Surrogate-model predictions for possibly hypothetical materials (not simulated directly)

* LiAlSe2 (I-42d, No. 122): ML-r2SCAN electronic permittivity by r2SCAN 4.59
* Ti3PbNb2O13 (P2/m, No. 10): ML-r2SCAN+U estimated band gap 1.97 eV
* Sr2MnPd3Sb4 (P-4m2, No. 115): ML-HSE06 estimated band gap 0.00 eV
* FeNb3O6 (P6_322, No. 182): ML-r2SCAN, quasi-harmonic to first order mean linear thermal expansion at 300 K by r2SCAN 7.0 10⁻⁶/K
* K3BiBr6 (P-6m2, No. 187), Br vacancy: ML-DD-RSH-CAM (remark: further charges may be stable) transition level above valence band (0/-1) 4.16 eV
* (21-1)-oriented Rb2Sb2Te5 surface (P-1, No. 2): ML-r2SCAN surface energy 0.14 J/m²
* IrO2 on ZnS(110): ML-r2SCAN with HSE06 band edges (remark: this method failed a lab check) electron barrier 2.19 eV
* Ta2Ni on Si(111): ML-r2SCAN with HSE06 band edges (remark: this method failed a lab check) electron barrier 0.51 eV
* MgMn6Sn6 (P6/mmm, No. 191), neutral Mg vacancy, Mg-rich: ML-r2SCAN formation energy 1.23 eV
* La0.5Bi0.5LuO3/NaTa0.5Sb0.5O3 heterojunction on a (001) PbTiO3 substrate: an ML model of a dielectric-dependent hybrid with spin–orbit coupling (remark: this method failed a lab check) electron barrier from the first layer into the second -0.33 eV
* Y11Sb8Te3 (P-4m2, No. 115): ML-r2SCAN plasma frequency 2.73 eV
* Y3Pd7Pb5Au2 (I4/mmm), (114) surface: ML-r2SCAN work function 4.01 eV